# Predictions of a model fitted to DFT for materials that may not exist (not simulated directly)

ML-r²SCAN+rVV10 run on Bi2TeO5(100)/Al(111) junction, fit 2 (remark: this method failed a lab check) finished: ideal work of separation (W_sep) = 1.04 J/m^2
ML-r2SCAN meta-GGA run on Ho2Hf3SiNiO12 (P-1), at 300 K finished: lattice thermal conductivity without isotope scattering = 2.89 W/(m·K)
ML-r²SCAN with HSE06 band edges run on CsAgC2 (P4_2/mmc), magnesium substitutional on carbon (Mg(C)), Δμ at the growth limit of lowest defect ΔHf (remark: further charges may be stable) finished: ΔHf (EF = E_VBM + Eg/2) = 2.73 eV
ML-r²SCAN+rVV10 with HSE06 band edges run on ordered Cd0.5Zn0.5Te (P3m1), lithium substitutional on zinc (Li(Zn)) (remark: further charges may be stable) finished: (0/-1) defect level above the top of the valence band = 0.07 eV
ML-r²SCAN with HSE06 band edges run on MgB2 on diamond(001) (remark: this method failed a lab check) finished: ΦBn = 4.61 eV
ML-r²SCAN with HSE06 band edges run on CaAl4S7 (Pmn2_1), lithium substitutional on calcium (Li(Ca)), Δμ at the growth limit of lowest defect ΔHf (remark: further charges may be stable) finished: ΔHf (EF = E_VBM + Eg/2) = -0.14 eV
ML-HSE06+SOC run on interface of Zn0.0625Cd0.9375S0.75Se0.25 with In0.625Al0.375As0.9375P0.0625, coherently strained to (001)-oriented InP (remark: this method failed a lab check) finished: band offset CBM(second layer) − CBM(first layer) = 0.35 eV
ML-HSE06+SOC run on interface of Cd0.3125Zn0.6875Se with Zn0.8125Cd0.1875Se0.5625Te0.4375, coherently strained to (001)-oriented InP (remark: this method failed a lab check) finished: band offset VBM(first layer) − VBM(second layer) = -0.47 eV
ML-r²SCAN with HSE06 band edges run on ordered Hf0.5Ti0.5O2 (P2/c), manganese substitutional on titanium (Mn(Ti)) (remark: further charges may be stable) finished: (+1/0) defect level above the top of the valence band = 1.23 eV
ML-DFT (PBEsol) run on Sc2ZnC (Cmcm) finished: modulus of elasticity in shear = 50 GPa
ML-r2SCAN meta-GGA run on TiFeSi2 (10-1) surface (P2_1/m) finished: work function = 4.20 eV
ML-r²SCAN+D4 run on RbY(SeO3)2 (Pnma) finished: estimated bandgap = 4.67 eV